Estimates, from a fitted model

ML-estimated mean atomic volume [Å³ per atom]:
NiSn2F12 | 12.8
Li2CrO | 10.3
Li2Te3Mo3O16 | 13.2
Cu2P3I | 21
Li3W0.01As0.99 | 16.0
Ho2TlSi2 | 22
LuRe3O12 | 16.5
BaMn2BiO6 | 12.4
BaMgSn | 33
Zr2.91Ho0.09Si2 | 18.7
Cu2Mo9S11 | 17.4
F4SnGe10 | 19.2
CsIn(SeO3)2 (space group P63mc) | 17.3
PdPtGe | 14.9
NbCrO | 12.3
Ca2O5Y2 | 14.4
AlFePN2O10 | 13.1
Zr2HfF12 | 12.6
Cs2Mo2PbCl2O6 | 22
AlSiH9C3I2O | 15.0
Dy3S4O12F | 14.9
GeGa5C3F11 (space group P2/c) | 14.8
AlH10Si2Cl3O3 | 14.2
SmBi0.01Sb0.99Te | 29